Estimates, from a fitted model

Columns: ML-estimated band gap energy [eV]; ML-estimated static permittivity; ML-estimated melting temperature [K]
AgNa0.85STl0.15 = 1.56, 15.5, 957
KTmSnS4 = 2.46, 10.8, 1228
RbSiBiTe4 = 0.90, 21.6, 826
SrBrCl = 6.66, 8.2, 1027
BaCa2P2O8 = 7.22, 13.4, 1778
Pnma Bi0.76Sb1.24Se3 = 0.92, 92, 909
SbAgSeCl2 = 2.01, 30.1, 655
Na1.96Rb0.04SnO3 = 4.12, 9.8, 1610
GaBi0.18As0.82 = 0.53, 15.9, 1122
Cu3N0.97P0.03 = 1.27, 11.4, 1298
SrCd0.6Hg0.4P2O7 = 4.50, 8.9, 1323
KCeTe2 = 2.02, 10.5, 1484
Sm2MnNiS6 = 0.75, 20.9, 1398
Na4Gd2Mg3Se8 = 2.93, 12.1, 1393
LiCdSb = 0.62, 18.9, 966
PSbYbO4Cl = 2.65, 11.2, 1161